Surrogate-model predictions (not calculations).

* CaAs2O6 (P-31m), As vacancy: ML-r2SCAN with HSE06 band edges (remark: further charges may be stable) (0/-1) acceptor level above the valence band 2.84 eV
* melt-quenched amorphous SiLaOxNy (Si:La = 97:3, O:N = 31:69): ML-r2SCAN+rVV10 (remark: a learned potential made the glass) formation energy relative to the pure elements -1.60 eV per atom
* scheelite-type SrZnF₄ (112) deposited on orthorhombic RuGa₂ (001): ML-r2SCAN+rVV10 (remark: this method failed a lab check) work of separation (WoS) 0.98 J/m2
* CuAl2Se4 (I-4): ML-r2SCAN+rVV10 ΔHf -0.71 eV per atom
* Ba₄RhCo₃O₉ (Pm3̄n): ML-r²SCAN (remark: without LO-TO splitting) highest-frequency Γ mode without LO–TO splitting 659 1/cm
* ScSn₂BiPb₁₀Cl₃₀ (C2): ML-r2SCAN+rVV10 bulk elastic modulus 22.5 GPa
* Hg₀.₃₁₂₅Zn₀.₅₆₂₅Mg₀.₁₂₅S/SiGe (Ge content 87.5%) heterojunction (substrate: GaAs(110)): ML-HSE06 with spin–orbit coupling (remark: this method failed a lab check) barrier height for electrons going from the first layer to the second layer 0.41 eV
* W₂AgZn₉(112) (P4/mmm): ML-r²SCAN surface energy σ 1.51 J/m2
* cesium iodate (CsIO₃) (Pmn2₁): ML-r²SCAN electronic dielectric constant 3.19
* Zr₂AgGe₂ (P4/mbm): ML-GGA-PBEsol ρ(300 K) 53 uOhm cm
* Cs₂Hg₅SnSe₈ (C2/c): ML-r2SCAN+rVV10 ΔHf -0.57 eV per atom
* Ge₃WN₆ (P1), native nitrogen interstitial: ML-HSE (remark: further charges may be stable) (0/-1) acceptor level above the valence band 2.17 eV
* Ba₂Mg₂Bi₃ (C2/m), neutral magnesium vacancy, Mg-rich: ML-r2SCAN+rVV10 E_f 1.81 eV
* Fe3Rh4Ag (Pmmm): ML-r²SCAN plasma frequency 4.88 eV
* BaIn₂PaBr₈ (P2/m): ML-r2SCAN+rVV10 me* 21.1 m_0
* trigonal CaI₂ (0001)/cubic BP (110) heterojunction: ML-r2SCAN+rVV10 with HSE06 band edges barrier height for holes going from the film to the substrate -0.93 eV